# A fitted model's guesses for possibly hypothetical materials

When a vacancy on the silver sublattice in Ag2CdSiTe4 in I-42m, No. 121 is calculated with ML-DD-RSH-CAM (remark: further charges may be stable), the transition level above valence band (0/-1) is 0.03 eV.

We ran ML-HSE06 on a niobium self-interstitial in KNbB2O6 in Pmn21, No. 31 (remark: further charges may be stable) and found that its transition level above valence band (0/-1) is 4.45 eV.

We ran ML-r²SCAN with HSE06 band edges on a fluorine self-interstitial in Li3TlF6 in P31c, No. 159 (remark: further charges may be stable) and found that its transition level above valence band (0/-1) is 2.42 eV.

We ran ML-DD-RSH-CAM on a nitrogen-on-zirconium substitution in ordered ZrSe0.5S1.5 in C2/m, No. 12 (remark: further charges may be stable) and found that its transition level above valence band (0/-1) is 0.63 eV.

When O vacancy in Pb4MgTi2WO12 in Pmm2 is calculated with ML-r²SCAN with HSE06 band edges (remark: further charges may be stable), the transition level above valence band (0/-1) is 2.92 eV.

We ran ML-DD-RSH-CAM on a vacancy on the arsenic sublattice in ordered CdSn0.5Ge0.5As2 in I-4, No. 82 (remark: further charges may be stable) and found that its transition level above valence band (0/-1) is 0.37 eV.

When a bromine-on-selenium substitution in wurtzite-stannite Cu2MgSiSe4 is calculated with ML-HSE06 (remark: further charges may be stable), the transition level above valence band (0/-1) is 1.63 eV.

When a lithium-on-mercury substitution in HgC2S4 in I-4, No. 82 is calculated with ML-DD-RSH-CAM (remark: further charges may be stable), the transition level above valence band (0/-1) is 0.53 eV.

We ran ML-r²SCAN with HSE06 band edges on a boron-on-carbon substitution in SiC in P63mc, No. 186 (remark: further charges may be stable) and found that its transition level above valence band (0/-1) is 0.87 eV.

When a zinc-on-phosphorus antisite in ZnGa2GeP4 in I-4, No. 82 is calculated with ML-r²SCAN+rVV10 with HSE06 band edges (remark: further charges may be stable), the transition level above valence band (0/-1) is 1.00 eV.

We ran ML-r²SCAN+rVV10 with HSE06 band edges on a germanium-on-arsenic substitution in LaAs2 in P21/c, No. 14 (remark: further charges may be stable) and found that its transition level above valence band (0/-1) is 0.12 eV.

We ran ML-HSE06 on an aluminum-on-carbon substitution in Be2C in Fm-3m, No. 225 (remark: further charges may be stable) and found that its transition level above valence band (0/-1) is 1.38 eV.

We ran ML-r²SCAN with HSE06 band edges on interstitial H in Sr2CuO2Cl in R-3m (remark: further charges may be stable) and found that its transition level above valence band (0/-1) is 2.74 eV.

We ran ML-r²SCAN with HSE06 band edges on a fluorine-on-sulfur substitution in RuOS in P21/c, No. 14 (remark: further charges may be stable) and found that its transition level above valence band (0/-1) is 1.21 eV.

When C on As's site in As2S3 in P-1 is calculated with ML-r²SCAN+rVV10 with HSE06 band edges (remark: further charges may be stable), the transition level above valence band (0/-1) is 0.94 eV.

When a vacancy on the mercury sublattice in RbHgF2 in Pm, No. 6 is calculated with ML-DD-RSH-CAM (remark: further charges may be stable), the transition level above valence band (0/-1) is 2.82 eV.

When Br on Se's site in Cu3In2GaSe6 in C2 is calculated with ML-HSE06 (remark: further charges may be stable), the transition level above valence band (0/-1) is 1.19 eV.

When As vacancy in Si3As4 in P31c is calculated with ML-HSE06 (remark: further charges may be stable), the transition level above valence band (0/-1) is 0.52 eV.

We ran ML-r²SCAN with HSE06 band edges on a potassium-on-barium substitution in BaHfSe3 in Pm, No. 6 (remark: further charges may be stable) and found that its transition level above valence band (0/-1) is 0.04 eV.

We ran ML-HSE06 on a vacancy on the bromine sublattice in LaOBr in P4/nmm, No. 129 (remark: further charges may be stable) and found that its transition level above valence band (0/-1) is 4.92 eV.

We ran ML-r²SCAN with HSE06 band edges on a carbon-on-cesium substitution in CsLaCdSe3 in Cmcm, No. 63 (remark: further charges may be stable) and found that its transition level above valence band (0/-1) is 1.43 eV.

We ran ML-HSE06 on Zr on Tm's site in RbTmO2 in R-3m (remark: further charges may be stable; 4f levels left out) and found that its transition level above valence band (0/-1) is 5.25 eV.

When a cobalt-on-tellurium substitution in ordered ZnTe0.25S0.75 in P-43m, No. 215 is calculated with ML-HSE06 (remark: further charges may be stable), the transition level above valence band (0/-1) is 1.38 eV.

When Cs on S's site in CsNaSiS3 in P-1 is calculated with ML-r²SCAN with HSE06 band edges (remark: further charges may be stable), the transition level above valence band (0/-1) is 3.12 eV.